Estimated by a model fitted to DFT

Task: estimate the ML-estimated HSE06 result for the first-neighbour pair formed by Na at an interstitial site and a single Cu interstitial in α-quartz SiO2.
Answer: pair binding energy at total charge +2 -0.97 eV

Q: What does ML-HSE06 give for a single Li atom replacing Si as a nearest neighbour of Sn substituting for Si in β-Si3N4?
A: The binding energy of the pair in charge state -2 is 0.21 eV.

Task: estimate the surrogate HSE06 result for Zn on C's site next to Zr on C's site in 4H-SiC in P63mc.
Answer: binding energy with pair and constituents neutral 1.74 eV

Q: What does ML-HSE06 give for the Mo_Hf-Y_Hf complex in monoclinic HfO2?
A: The binding energy for E_F pinned at mid-gap is 0.31 eV.

Q: What does ML-predicted HSE06 give for the Si_Ga-Cr_i complex in β-Ga2O3 in C2/m?
A: The fixed-charge binding energy (q = +4) is -1.03 eV.

Task: estimate the ML-estimated HSE06 result for bromine replacing an oxygen atom paired with interstitial beryllium in rutile GeO2.
Answer: binding energy of the +3 complex -0.69 eV

Task: estimate the ML-HSE06 result for the F_i defect directly beside the Na_In substitutional defect in InGaZnO4 in P2/m (an ordered alloy).
Answer: binding energy with pair and constituents neutral 1.69 eV

Q: What does ML-predicted HSE06 give for substitutional O on the Si site directly beside Bi at a site normally held by Si in silicon?
A: The pair binding energy (Bi_Si(+1) + O_Si(-1) → Bi_Si–O_Si(0)) is 1.81 eV.

Task: estimate the estimated HSE06 result for As on In's site next to interstitial Co in zinc-blende InP in F-43m.
Answer: binding energy at E_F = the valence band's top -0.91 eV

Q: What does estimated HSE06 give for the 1NN complex of the Fe_Zn substitutional defect with the H_i defect in wurtzite ZnO in P63mc?
A: The binding energy (Fermi level at the conduction band's bottom) is 0.26 eV.

Q: What does ML-HSE06 give for Lu on Si's site next to Te on O's site in hafnon, HfSiO4?
A: The binding energy (positive if they attract) (Lu_Si(+1) + Te_O(+4) → Lu_Si–Te_O(+5)) is 3.37 eV.

Task: estimate the estimated HSE06 result for the B_Al-N_i complex in α-Al2O3 in R-3c.
Answer: binding energy (positive if they attract) (B_Al(+1) + N_i(+2) → B_Al–N_i(+3)) 1.76 eV